A fitted model's guesses for real and hypothetical materials (not first-principles results).

ML-HSE06 on a learned potential's paths run on Sr11P10 (space group Immm), P migration by the interstitial mechanism, charge: 3, path: the easiest finished: migration barrier = 0.98 eV
ML-r2SCAN on a learned potential's paths run on MgZn₃O₄ (magnesium zinc oxide) (space group P4̄3m), interstitial Mg diffusion, ion charge: 2, path: the easiest finished: migration barrier = 1.21 eV
ML-r2SCAN on a learned potential's paths run on Ca3MnO4 (space group R-3m), Ca migration by the vacancy mechanism, charge: 1, path: the easiest finished: migration barrier = 1.30 eV
ML-HSE06 on a learned potential's paths run on ZnZrN₂ (zinc zirconium nitride) (space group I4₁/amd), Zr diffusion via vacancies, ion charge: 2, path: the easiest finished: migration barrier = 2.40 eV
ML-r2SCAN+rVV10 on a learned potential's paths run on PbS (lead sulfide) (space group Fm3̄m), Pb diffusion via vacancies, ion charge: 2, path: the easiest finished: migration barrier = 1.70 eV
ML-r2SCAN+rVV10 on a learned potential's paths run on Ba3SrO (space group Pm-3m), O migration by the interstitial mechanism, path: the easiest finished: migration barrier = 0.79 eV
ML-r2SCAN on a learned potential's paths run on In₃GaN₄ (indium gallium nitride) (space group P1̄), N diffusion via vacancies, ion charge: -3, path: the easiest finished: migration barrier = 1.77 eV
ML-HSE06 on a learned potential's paths run on As₂O₅ (space group C2/c), O diffusion via vacancies, ion charge: -2, path: the easiest finished: migration barrier = 1.25 eV
ML-r2SCAN+rVV10 on a learned potential's paths run on Li₄ZrS₄ (lithium zirconium sulfide) (space group C2/m), interstitial S diffusion, path: the easiest finished: migration barrier = 0.61 eV
ML-HSE06 on a learned potential's paths run on YSb3Te6 (space group R-3m), Te migration by the vacancy mechanism, charge: -2, path: the easiest finished: migration barrier = 1.27 eV
ML-r2SCAN+U on a learned potential's paths run on Ni₂MnP₂O₈ (space group P2₁/c), Ni diffusion via vacancies, ion charge: 2, path: the easiest finished: migration barrier = 1.67 eV
ML-r2SCAN on a learned potential's paths run on Ba2SrMnC3N3 (space group P63/m), Sr migration by the vacancy mechanism, charge: 2, path: the easiest finished: migration barrier = 1.62 eV
ML-r2SCAN on a learned potential's paths run on SnGe7 (space group Im-3m), Ge migration by the vacancy mechanism, path: the easiest finished: migration barrier = 0.46 eV
ML-r2SCAN on a learned potential's paths run on Os₄Al₃B₂ (osmium aluminum boride) (space group P4/mmm), B diffusion via vacancies, path: the easiest finished: migration barrier = 2.69 eV
ML-r2SCAN on a learned potential's paths run on Lu7MoN8 (space group Fm-3m), N migration by the vacancy mechanism, path: the easiest finished: migration barrier = 3.43 eV
ML-r2SCAN on a learned potential's paths run on ZnS (zinc sulfide) (space group F4̄3m), Zn diffusion via vacancies, ion charge: 2, path: the easiest finished: migration barrier = 1.24 eV